These calculated values have been blurred a little, so none is exact.

For reference, the approximate r²SCAN (1+/0) thermodynamic transition level above the valence band edge for the Ca_Ga-Cd_Ga associate in gallium mononitride is about -0.45 eV.
In this work, the (1-/2-) thermodynamic transition level above the valence band edge for the C_O-W_Hf associate in hafnium zirconate (Pc, long-range-ordered alloy) at the approximate PBE0 level is 5.13 eV.
Using approximate r²SCAN, we find that the (2+/0) thermodynamic transition level above the valence band edge for the Al_Zr-Sc_Hf associate in hafnium zirconate (Pc, long-range-ordered alloy) (remark: Al_Zr–Sc_Hf(+2) can rearrange into a lower defect; the host may rearrange around Al_Zr–Sc_Hf(+2); the host may rearrange around Al_Zr–Sc_Hf(0); Al_Zr–Sc_Hf can rearrange into a lower defect) is about -0.1 eV.
For the C_O-Ca_Zr associate in monoclinic zirconium oxide, the (1-/2-) thermodynamic transition level above the valence band edge expected from approximate HSE06 is 3.46 eV.
The approximate PBE0 prediction for the (1-/3-) thermodynamic transition level above the valence band edge of N on O's site next to Sr on Hf's site in monoclinic HfO2 (P21/c) is about 3.0 eV.
Here the (3+/1+) thermodynamic transition level above the valence band edge for the F_O-V_O associate in rutile titanium(IV) oxide (P42/mnm) (remark: sensitive to the host's soft mode; F_O–v_O(+3) may not be converged) is given by approximate HSE06 as about 3.4 eV.
Result for Al on Zr's site next to C on O's site in HfZrO4 (Pc, an ordered alloy), approximate r²SCAN level, (3+/0) thermodynamic transition level above the valence band edge: 2.36 eV.
The approximate HSE06 data give the (1+/1-) thermodynamic transition level above the valence band edge for the C_O-Ca_Zr associate in monoclinic zirconium oxide (P21/c) (remark: the host may rearrange around C_O–Ca_Zr(+1)) as about 3.39 eV.
At the approximate HSE06 level, the (8+/6+) thermodynamic transition level above the valence band edge for S_O in monoclinic hafnium dioxide (P21/c) (remark: S_O(+8) may not be converged; the host may rearrange around S_O(+6); S_O(+6) may not be converged) is 0.1 eV.
Approximate PBE0 predicts the (2-/4-) thermodynamic transition level above the valence band edge for the Ba_Hf-C_O associate in monoclinic hafnium dioxide (P21/c) (remark: Ba_Hf–C_O(-2) has rearranged away from the named sites; the host may rearrange around Ba_Hf–C_O(-2)) to be 5.02 eV.
Evaluating the (3+/2+) thermodynamic transition level above the valence band edge for the Nb_Hf-N_i associate in monoclinic hafnium dioxide (remark: Nb_Hf–N_i can rearrange into a lower defect) with approximate PBE0 gives 1.55 eV.
The table lists the approximate HSE06 (0/1-) thermodynamic transition level above the valence band edge for the Cl_C-O_i associate in 4H-carborundum (P63mc) as 3.30 eV.
With exchange and correlation described by approximate r²SCAN, the (1+/0) thermodynamic transition level above the valence band edge for Mg on B's site next to S on N's site in BN (F-43m) is about 0.25 eV.
Next is the B_Si-C_Si associate in α-quartz silicon(IV) oxide (P3221) (remark: the host may rearrange around B_Si–C_Si(+1)), where approximate PBE0 puts the (1+/0) thermodynamic transition level above the valence band edge at about 1.21 eV.
